crystal  symmetry  case  method  remark  result
Sc dissolved in Pt at 800 K  -  -  ML-DFT (r2SCAN)  -  free energy of segregation to grain boundaries -0.12 eV
W(110) [Im-3m]/GeO2(100) [P4_2/mnm]  -  -  ML-r²SCAN+rVV10  this method failed a lab check  work of separation 3.18 J/m²
Ti2CaSe4  C2/m  -  ML-hybrid DFT (HSE06)  -  predicted band gap 1.11 eV
Sr3CaNbFeSn3O14  P-1, #2  -  ML-DFT (r2SCAN)  -  mean electron effective mass 5.0 m_e
Be5CdTe2Au11  P2/m, #10  -  ML-DFT (r2SCAN)  -  plasma frequency 4.56 eV
junction between β-AlGaO3 and β-Ga2O3 on a (−201) β-Al1.5In0.25Ga0.25O3 substrate  -  -  an ML model of a dielectric-dependent hybrid + SOC  this method failed a lab check  electron barrier from the first layer into the second -0.87 eV
Os(0001) on SrMoO4(001) (scheelite structure)  -  -  ML-r²SCAN+rVV10 with HSE06 band edges  -  electron barrier 1.17 eV
YGeBO5  P3_1, #144  -  ML-DFT (r2SCAN)  -  static dielectric constant 11.2
PdCrF5  C2/c, #15  -  ML-r²SCAN+U  -  mean electron effective mass 2.27 m_e
Ba6PuO8  Fm-3m  -  ML-hybrid DFT (HSE06)  -  electronic permittivity 3.42
PaTaSn2S4  I4mm, #107  -  ML-DFT (r2SCAN)  -  shear modulus 31.7 GPa
amorphous Co24B61Zr10Hf5  -  -  ML-DFT (r2SCAN)  a learned potential made the glass  density 7.26 g/cm³
interface between Y3Ge5 and ZnO(0001)  -  -  ML-r²SCAN with HSE06 band edges  this method failed a lab check  electron barrier -0.44 eV
a-Ge–As–Se–S (13 at.% Ge, 17 at.% As, 22 at.% Se and 48 at.% S)  -  -  ML-r²SCAN+D3  a learned potential made the glass  formation energy -0.11 eV/atom
junction between CdTe and ZnTe on a (110) InAs substrate  -  -  ML-HSE06 + SOC  this method failed a lab check  electron barrier from the first layer into the second 0.58 eV
β-Al1.25Ga0.75O3/β-Al0.5Ga1.5O3 on β-AlIn0.5Ga0.5O3(001)  -  -  an ML model of a dielectric-dependent hybrid + SOC  this method failed a lab check  hole barrier from the first layer into the second -0.21 eV
interface between CoAl and diamond(111)  -  -  ML-r²SCAN with HSE06 band edges  this method failed a lab check  electron barrier 4.26 eV
Ca6Y3Zn4Cu3Si9Pd2  Cmmm, #65  -  ML-DFT (LDA)  -  bulk modulus 86 GPa
bcc Mo  -  V as a dilute alloying solute  ML-DFT (r2SCAN)  -  heat of solution from its element -0.51 eV
amorphous Ge11Se33Te56  -  -  ML-r²SCAN+rVV10  a learned potential made the glass  density 5.15 g/cm³
Ni  P6_3/mmc, #194  Nb as a dilute alloying solute  ML-DFT (r2SCAN)  -  heat of solution from its element -0.62 eV
Ba2MgSn4HgSe12  Cm, #8  -  ML-hybrid DFT (HSE06)  -  predicted band gap 1.66 eV
Zn2PdO4  I41/a  -  ML-r²SCAN+U  -  predicted band gap 1.02 eV
Li7BiGa4O12  Pmn2_1, #31  -  ML-r²SCAN+rVV10  -  hole mass 4.7 m_e
NbTe  P4/nmm, #129  -  ML-r²SCAN+rVV10  -  plasma frequency 3.03 eV
Rb2ZnSnTe4  I-42m, #121  -  ML-DD-r²SCANH with spin-orbit coupling  -  predicted band gap 1.66 eV
SnVO3F  P6_3mc, #186  -  ML-DFT (r2SCAN)  without LO-TO splitting  highest zone-center phonon frequency 781 cm-1
Rb2BaCr2O8  R-3m  -  ML-DFT (r2SCAN)  -  mean electron effective mass 4.7 m_e
La12Sn4Sb2As3Se3  C2/m  (110) surface  ML-r²SCAN+rVV10  -  work function 3.32 eV
V2Mn3Si  C2/m, #12  -  ML-DFT (r2SCAN)  -  shear modulus 101 GPa
interface between FeB4 and AlSb(001)  -  -  ML-DFT (r2SCAN)  -  interface energy 1.49 J/m²
BiCdO2H  Pnma  -  ML-HSE06+D3  -  predicted band gap 3.00 eV